Rough figures, taken from calculations and perturbed at random

approximate HSE06 predicts that Mg substituting for Hf paired with Si at a Hf site in Hf0.5Zr0.5O2 in hafnia's polar orthorhombic form, with Hf and Zr in alternate (001) planes (remark: the host may rearrange around Mg_Hf–Si_Hf(+1); a lower state of Mg_Hf–Si_Hf(+1) may be missing; the host may rearrange around Mg_Hf(0)) has a fixed-charge binding energy (q = +1) of 1.38 eV.
approximate HSE06 predicts that the Ca_Al-Li_Al complex in 2H-AlN (remark: the host may rearrange around Ca_Al–Li_Al(+1)) has a binding energy (positive if they attract) (Ca_Al(0) + Li_Al(+1) → Ca_Al–Li_Al(+1)) of 1.46 eV.